Properties predicted by machine learning for materials that may not exist (not first-principles results).

crystal, space group, theory, formation energy [eV/atom]
tetragonal La-Co-Rh-Sn compound LaCoRhSn2, "P4/nmm, tetragonal", ML-r2SCAN, -0.6
Sc9Ag14As7RuRh, Cmcm, ML-r2SCAN, -0.6
CsYCaI6, P312, ML-r2SCAN+rVV10, -1.7
C25H35NO4, P1, ML-r2SCAN+rVV10, -0.2
CdHg3C4S8, R3m, ML-r2SCAN+rVV10, 0.0
orthorhombic Mg-Rh-Au compound Mg5RhAu2, "Pbam, orthorhombic", ML-r2SCAN, -0.5
orthorhombic BaCdZnAs2 (barium cadmium zinc arsenide), "Cmme, orthorhombic", ML-r2SCAN, -0.8
monoclinic La-Y-Al compound LaYAl6, "P2_1/m, monoclinic", ML-r2SCAN, -0.4